Output of a DFT surrogate (not calculations).

Calculations on melt-quenched amorphous Si21.6La13.1Al3.9O47.3N14.1 with ML-DFT (r2SCAN) (remark: a learned potential made the glass) yield a formation energy of -2.78 eV/atom.
Calculations on melt-quenched amorphous Si-Mg-Al-O (cation ratio Si:Mg:Al = 49:28:23) with ML-DFT (r2SCAN) (remark: a learned potential made the glass) yield a formation energy of -2.97 eV/atom.
Calculations on melt-quenched amorphous Ga18.8Ta16.6O54.3N10.3 with ML-DFT (r2SCAN) (remark: a learned potential made the glass) yield a formation energy of -2.33 eV/atom.
Calculations on amorphous Si61Ta30Y9 oxynitride with 6% N with ML-DFT (r2SCAN) (remark: a learned potential made the glass) yield a formation energy of -2.86 eV/atom.
Calculations on amorphous Si44Ti33Y23 oxide with ML-DFT (r2SCAN) (remark: a learned potential made the glass) yield a formation energy of -3.17 eV/atom.
Calculations on melt-quenched amorphous Si-Mg-Al-O (cation ratio Si:Mg:Al = 66:18:16) with ML-DFT (r2SCAN) (remark: a learned potential made the glass) yield a formation energy of -2.95 eV/atom.
Calculations on amorphous Ge29Ga13Se51Te7 with ML-r2SCAN+D3 (remark: a learned potential made the glass) yield a formation energy of -0.27 eV/atom.
Calculations on melt-quenched amorphous germanium-arsenic-tellurium-selenium (19 at.% Ge, 13 at.% As, 32 at.% Te and 36 at.% Se) with ML-r2SCAN+D3 (remark: a learned potential made the glass) yield a formation energy of -0.03 eV/atom.
Calculations on melt-quenched amorphous Si32.1Ta3.6O47N17.4 with ML-DFT (r2SCAN) (remark: a learned potential made the glass) yield a formation energy of -2.30 eV/atom.
With ML-r2SCAN+D3, we obtain for melt-quenched amorphous germanium-antimony-sulfur (19 at.% Ge, 23 at.% Sb and 58 at.% S) (remark: a learned potential made the glass) a formation energy of -0.21 eV/atom.
With ML-DFT (r2SCAN), we obtain for melt-quenched amorphous La-Si-Al-O (cation ratio La:Si:Al = 43:33:24) (remark: a learned potential made the glass) a formation energy of -3.37 eV/atom.
With ML-DFT (r2SCAN), we obtain for melt-quenched amorphous Si29.7Y5.2Mg2.2O49.7N13.2 (remark: a learned potential made the glass) a formation energy of -2.58 eV/atom.
With ML-DFT (r2SCAN), we obtain for melt-quenched amorphous Si22.5Al16.3O44.7N16.5 (remark: a learned potential made the glass) a formation energy of -2.41 eV/atom.
With ML-DFT (r2SCAN), we obtain for amorphous Si70Zn23Ti7 oxynitride with 6% N (remark: a learned potential made the glass) a formation energy of -2.65 eV/atom.
Calculations on melt-quenched amorphous Al24.8Si14Sc1.2O46.2N13.8 with ML-DFT (r2SCAN) (remark: a learned potential made the glass) yield a formation energy of -2.58 eV/atom.
With ML-r2SCAN+D3, we obtain for melt-quenched amorphous germanium-arsenic-antimony-tellurium-selenium (32 at.% Ge, 19 at.% As, 16 at.% Sb, 27 at.% Te and 6 at.% Se) (remark: a learned potential made the glass) a formation energy of 0.05 eV/atom.
Calculations on amorphous Si13Ga9Se78 with ML-r2SCAN+D3 (remark: a learned potential made the glass) yield a formation energy of -0.23 eV/atom.
Calculations on melt-quenched amorphous germanium-tellurium-selenium (29 at.% Ge, 63 at.% Te and 8 at.% Se) with ML-r2SCAN+D3 (remark: a learned potential made the glass) yield a formation energy of 0.04 eV/atom.
Calculations on melt-quenched amorphous Al-Si-Y-O (cation ratio Al:Si:Y = 45:29:26) with ML-DFT (r2SCAN) (remark: a learned potential made the glass) yield a formation energy of -3.25 eV/atom.
With ML-DFT (r2SCAN), we obtain for melt-quenched amorphous Ta17.9Si10.6Mg8O42.5N20.9 (remark: a learned potential made the glass) a formation energy of -2.24 eV/atom.
With ML-DFT (r2SCAN), we obtain for melt-quenched amorphous Al23.3Si16.2O47.2N13.3 (remark: a learned potential made the glass) a formation energy of -2.56 eV/atom.
Calculations on melt-quenched amorphous silicon-arsenic-antimony-selenium (20 at.% Si, 8 at.% As, 15 at.% Sb and 57 at.% Se) with ML-r2SCAN+D3 (remark: a learned potential made the glass) yield a formation energy of -0.26 eV/atom.
Calculations on melt-quenched amorphous Si27.6Ta4.6Al3.2O51.1N13.6 with ML-DFT (r2SCAN) (remark: a learned potential made the glass) yield a formation energy of -2.45 eV/atom.
With ML-DFT (r2SCAN), we obtain for amorphous Si61Sr20Sc12Ti7 oxynitride with 14% N (remark: a learned potential made the glass) a formation energy of -2.85 eV/atom.
With ML-r2SCAN+D3, we obtain for amorphous As30Ge9Se57S4 (remark: a learned potential made the glass) a formation energy of -0.07 eV/atom.
With ML-r2SCAN+D3, we obtain for melt-quenched amorphous silicon-tellurium (22 at.% Si and 78 at.% Te) (remark: a learned potential made the glass) a formation energy of 0.05 eV/atom.
With ML-DFT (r2SCAN), we obtain for melt-quenched amorphous Si18.7Y10.7Al8.8O51.9N9.9 (remark: a learned potential made the glass) a formation energy of -2.89 eV/atom.
Calculations on amorphous Mg49Ta21S20Ti10 oxide with ML-DFT (r2SCAN) (remark: a learned potential made the glass) yield a formation energy of -2.86 eV/atom.
With ML-DFT (r2SCAN), we obtain for melt-quenched amorphous Al-Y-Si-O (cation ratio Al:Y:Si = 44:32:24) (remark: a learned potential made the glass) a formation energy of -3.31 eV/atom.
With ML-r2SCAN+D3, we obtain for melt-quenched amorphous silicon-tellurium-selenium-sulfur (39 at.% Si, 7 at.% Te, 47 at.% Se and 7 at.% S) (remark: a learned potential made the glass) a formation energy of -0.33 eV/atom.
Calculations on amorphous As84La16 oxide with ML-DFT (r2SCAN) (remark: a learned potential made the glass) yield a formation energy of -2.08 eV/atom.
Calculations on melt-quenched amorphous germanium-antimony-tellurium (44 at.% Ge, 12 at.% Sb and 44 at.% Te) with ML-r2SCAN+D3 (remark: a learned potential made the glass) yield a formation energy of 0.07 eV/atom.